Predictions of a model fitted to DFT for known or invented materials (not calculations)

IrO2(110)/ML MoSi2N4 junction | ML-r2SCAN+rVV10 with HSE06 band edges (remark: this method failed a lab check) | electron Schottky barrier: 1.6 eV
Hg3UF6 in P-31m | ML-r2SCAN+rVV10 | bulk modulus B: 34 GPa
P63mc AlN(10-10) covered by P42/mnm V8N(100), lattice match 3 | ML-r2SCAN+rVV10 (remark: this method failed a lab check) | W_sep: 3.3 J m-2
Mg2Ag3Ni5 in Cmc21 | ML-r²SCAN | ΔEf: 0.1 eV/atom
LaOsPO6 in P312 | ML-r²SCAN | G: 56 GPa
Fe5Si2B4Mo4Ru5 in P4/mmm, neutral V_Mo defect, Mo-rich | ML-r²SCAN | E_f: 1.9 eV
ErSi/GaN(000-1) Schottky junction | ML-r2SCAN with HSE06 band edges (remark: this method failed a lab check; 4f levels left out) | electron Schottky barrier: 0.7 eV
Sr5MgSnH8 in P-421c | ML-r²SCAN | G: 24 GPa
Pr2MoBr6Cl2 in I4/mmm | ML-vdW-DF3-opt2 (remark: 4f levels left out) | predicted band gap: 0.9 eV
(230)-oriented Mg4Hf2TiO8Se2 surface in Pc | ML-r²SCAN | specific surface energy: 1.0 J m-2
Cs2MoOCl5 in Cmcm, at 300 K | ML-r2SCAN+U | isotope-pure lattice thermal conductivity (LTC): 0.5 W/mK
amorphous Fe-B-Nb (23 at.% B and 7 at.% Nb, balance Fe) | ML-r²SCAN (remark: a learned potential made the glass) | energy of formation from the elements: 0.0 eV/atom